Surrogate-model predictions

Calculations on the F interstitial adjacent to substitutional As in cubic diamond (C) with ML-estimated HSE06 yield a binding energy (positive if they attract) (As_C(+1) + F_i(-1) → As_C–F_i(0)) of 0.89 eV.

Calculations on Mn on the Ga site adjacent to Ba on the Ga site in GaN with ML-predicted HSE06 yield a binding energy (positive if they attract) (Ba_Ga(-1) + Mn_Ga(0) → Ba_Ga–Mn_Ga(-1)) of 0.57 eV.

Calculations on Ag on Ge's site next to Sn on Ge's site in zinc-blende SiGe [F-43m] (an ordered alloy) with estimated HSE06 yield a binding energy (positive if they attract) (Ag_Ge(-2) + Sn_Ge(0) → Ag_Ge–Sn_Ge(-2)) of 0.06 eV.

With ML-estimated HSE06, we obtain for C on Si's site next to Zn on Si's site in 3C-SiC [F-43m] a binding energy (positive if they attract) (C_Si(0) + Zn_Si(-1) → C_Si–Zn_Si(-1)) of 0.32 eV.